Estimates from a network trained on simulations for real and hypothetical materials:

compound	symmetry	functional	energy of formation [eV per atom]
Li2PbTiO4	Pmn21	ML-r2SCAN meta-GGA	-2.39
Zn2PdIrS5	P21	ML-r²SCAN+rVV10	-0.59
Mg<sub>3</sub>NiAu<sub>8</sub>F<sub>32</sub>	Pc	ML-r²SCAN+U	-1.84
C<sub>12</sub>H<sub>34</sub>Cl<sub>2</sub>N<sub>2</sub>O<sub>2</sub>	P-1	ML-r²SCAN+rVV10	-0.34
RhIr<sub>4</sub>Ga<sub>5</sub>	P4/mmm	ML-r2SCAN meta-GGA	-0.49
La<sub>3</sub>Hf<sub>16</sub>ScAl<sub>4</sub>	P2<sub>1</sub>/c	ML-r2SCAN meta-GGA	-0.10
W3BN5	P-3	ML-r2SCAN meta-GGA	-0.62
BaGd<sub>2</sub>PdO<sub>5</sub>	P4/mbm	ML-r²SCAN+rVV10	-2.95
Hf<sub>4</sub>Zr<sub>2</sub>N<sub>5</sub>	C2/m	ML-r2SCAN meta-GGA	-1.77
Sm<sub>3</sub>ThP<sub>4</sub>	Cmmm	ML-r2SCAN meta-GGA	-1.84
Ba<sub>2</sub>YB<sub>6</sub>N<sub>8</sub>	P1	ML-r2SCAN meta-GGA	-1.39
PrYb3Te6	P21/m	ML-r²SCAN+rVV10	-1.54
MoSmPt<sub>2</sub>	P4/mmm	ML-r2SCAN meta-GGA	-0.71
In<sub>2</sub>GaSb<sub>9</sub>Se<sub>12</sub>O<sub>6</sub>	P-1	ML-r²SCAN+rVV10	-0.75
SrSeO<sub>4</sub> (strontium selenate)	Cmcm	ML-r2SCAN meta-GGA	-1.79
G-phase Mg<sub>6</sub>Ni<sub>16</sub>Si<sub>7</sub>	-	ML-r²SCAN+rVV10	-0.52